Machine-learning estimates, not calculations

Task: estimate the estimated r2SCAN+rVV10 result for a Ta3AlC2 (0001) [P6_3/mmc]/Th2N2Te (103) [I4/mmm] junction (remark: this method failed a lab check: work of separation).
Answer: work of separation per unit area 2.29 J/m²

Task: estimate the estimated r2SCAN+rVV10 result for P4/mmm FePd(101) on I4/mmm Gd2BiO2(001).
Answer: work of separation per unit area 2.94 J/m²

Task: estimate the estimated r2SCAN+rVV10 result for a Li2O (111) [Fm-3m]/MgBr2 (0001) [P-3m1] junction.
Answer: work of separation per unit area 0.21 J/m²

Task: estimate the estimated r2SCAN+rVV10 result for a Nb (100) [Im-3m]/HfS2 (0001) [P-3m1] junction (remark: this method failed a lab check: work of separation).
Answer: work of separation per unit area 2.21 J/m²

Task: estimate the estimated r2SCAN+rVV10 result for a GaP (110) [F-43m]/CdBr2 (0001) [P6_3mc] junction.
Answer: work of separation per unit area 0.16 J/m²

Q: What does estimated r2SCAN+rVV10 give for R-3 Ba2BiSbO6(01-12) on I-4 ZnGa2Te4(100)?
A: The work of separation per unit area is 0.4 J/m².

Q: What does estimated r2SCAN+rVV10 give for a Co2FeSi (100) [Fm-3m]/GaAs (110) [F-43m] junction (remark: this method failed a lab check: work of separation)?
A: The work of separation per unit area is 2.11 J/m².

Task: estimate the estimated r2SCAN+rVV10 result for Fm-3m Pd(111) on I-42m Ag2ZnSnS4(001) (remark: this method failed a lab check: work of separation).
Answer: work of separation per unit area 1.4 J/m²

Task: estimate the estimated r2SCAN+rVV10 result for an Y2Ge2O7 (001) [P4_32_12]/ZnAl2S4 (100) [Fd-3m] junction.
Answer: work of separation per unit area 1.39 J/m²

Q: What does estimated r2SCAN+rVV10 give for Pnma PtGe(001) on P4/mmm MnPt(110)?
A: The work of separation per unit area is 2.79 J/m².

Task: estimate the estimated r2SCAN+rVV10 result for Li(110) on Ta2Si(112) (CuAl2 structure) (remark: this method has passed no lab check, and failed one on pairs that react).
Answer: interface separation energy 2.12 J/m²

Task: estimate the estimated r2SCAN+rVV10 result for an IrO2 (100) [P4_2/mnm]/Ba3P4 (100) [Fdd2] junction (remark: this method failed a lab check: work of separation).
Answer: work of separation per unit area 2.9 J/m²